Surrogate-model predictions (not calculations)

- ZnCd2O3 [P-3m1], temp. 300 K: ML-r²SCAN off-diagonal contribution to lattice thermal conductivity in percent 11
- Zn3Cd3Se4S2 [P3m1], temp. 300 K: ML-r²SCAN off-diagonal contribution to lattice thermal conductivity in percent 3
- MgBeTe2 [P3m1], at 300 K: ML-r2SCAN+rVV10 off-diagonal contribution to lattice thermal conductivity in percent 0
- K4Tl3ScO8 [R-3m], at 300 K: ML-r²SCAN off-diagonal contribution to lattice thermal conductivity in percent 13
- Ba2CaB6O12 [R-3], temp. 300 K: ML-r²SCAN off-diagonal contribution to lattice thermal conductivity in percent 15
- Ca3TlF9 [P2_1/c], temp. 300 K: ML-r²SCAN off-diagonal contribution to lattice thermal conductivity in percent 45
- V2Pt3S8 [Pbam], temp. 300 K: ML-r²SCAN off-diagonal contribution to lattice thermal conductivity in percent 1
- ordered Zn0.5Mg0.5F2 [P-31m], temp. 300 K: ML-r2SCAN+U off-diagonal contribution to lattice thermal conductivity in percent 8
- Ba2Zn2As2O [C2/c], temp. 300 K: ML-r²SCAN off-diagonal contribution to lattice thermal conductivity in percent 7
- Ca5Al2Si2N8 [Pbcn], temp. 300 K: ML-r²SCAN off-diagonal contribution to lattice thermal conductivity in percent 16
- La3AlS6 [Cmc2_1], temp. 300 K: ML-r2SCAN+rVV10 off-diagonal contribution to lattice thermal conductivity in percent 6
- La2MnTiS6 [P21/c], at 300 K: ML-r2SCAN+rVV10 off-diagonal contribution to lattice thermal conductivity in percent 23
- ZnNiZrO4 [P4_122], temp. 300 K: ML-r2SCAN+U off-diagonal contribution to lattice thermal conductivity in percent 7
- PbTe2O8 [P-1], at 300 K: ML-r2SCAN+U+rVV10 off-diagonal contribution to lattice thermal conductivity in percent 3
- KFe(SeO4)2 [R3], temp. 300 K: ML-r2SCAN+U off-diagonal contribution to lattice thermal conductivity in percent 28
- Ba2Mg4Sn3O12 [Cm], temp. 300 K: ML-r²SCAN off-diagonal contribution to lattice thermal conductivity in percent 9
- Tl2Sn2S5 [C2/c], at 300 K: ML-r2SCAN+rVV10 off-diagonal contribution to lattice thermal conductivity in percent 22
- germanous oxide [Pnma], temp. 300 K: ML-r2SCAN+rVV10 off-diagonal contribution to lattice thermal conductivity in percent 2
- Tb2Tm4Pd6O21 [Fmm2], temp. 300 K: ML-r²SCAN off-diagonal contribution to lattice thermal conductivity in percent 10
- CaCdFeTaO6 [R3], at 300 K: ML-r2SCAN+U off-diagonal contribution to lattice thermal conductivity in percent 11
- Ag2TlGaS4 [I-4], at 300 K: ML-r²SCAN off-diagonal contribution to lattice thermal conductivity in percent 21
- Tl2MgSiS4 [I-42m], at 300 K: ML-r²SCAN off-diagonal contribution to lattice thermal conductivity in percent 18
- Sr3Fe2TeO9 [P63mc], at 300 K: ML-r2SCAN+U off-diagonal contribution to lattice thermal conductivity in percent 33
- BaTi4ZnCu2O12 [C2/c], temp. 300 K: ML-r2SCAN+U off-diagonal contribution to lattice thermal conductivity in percent 24
- MnAc3O8 [Cm], at 300 K: ML-r2SCAN+U off-diagonal contribution to lattice thermal conductivity in percent 12
- Rb2Sn(IO3)6 [P31m], temp. 300 K: ML-r²SCAN off-diagonal contribution to lattice thermal conductivity in percent 29
- HgSb2O4 [P42/mbc], at 300 K: ML-r²SCAN off-diagonal contribution to lattice thermal conductivity in percent 24
- Cr3Sb5O12 [I-43m], temp. 300 K: ML-r²SCAN off-diagonal contribution to lattice thermal conductivity in percent 26
- MnCrCo3GeO9 [P-1], temp. 300 K: ML-r2SCAN+U off-diagonal contribution to lattice thermal conductivity in percent 2
- Zn15PtO16 [Cm], temp. 300 K: ML-r²SCAN off-diagonal contribution to lattice thermal conductivity in percent 3
- CoMnAs2O6 [C2/c], temp. 300 K: ML-r2SCAN+U off-diagonal contribution to lattice thermal conductivity in percent 13
- AgNaLu2Te4 [I-42m], at 300 K: ML-r2SCAN+rVV10 off-diagonal contribution to lattice thermal conductivity in percent 11